glassy Al<sub>0.57</sub>Ge<sub>0.43</sub>O<sub>1.083</sub>N<sub>0.421</sub> | ML-DFT-HSE06 (remark: a learned potential made the glass) | estimated E<sub>g</sub> including tail states 3.83 eV
glassy Ga<sub>20</sub>Si<sub>19</sub>Se<sub>41</sub>S<sub>20</sub> | ML-r2SCAN+D3 (remark: a learned potential made the glass) | estimated bandgap without tail states 2.22 eV
glassy Ga<sub>17</sub>As<sub>9</sub>S<sub>74</sub> | ML-DFT-HSE06 (remark: a learned potential made the glass) | estimated bandgap without tail states 2.33 eV
glassy Y<sub>0.47</sub>Si<sub>0.36</sub>Nb<sub>0.17</sub>O<sub>1.044</sub>N<sub>0.538</sub> | ML-DFT-HSE06 (remark: a learned potential made the glass) | estimated E<sub>g</sub> including tail states 3.53 eV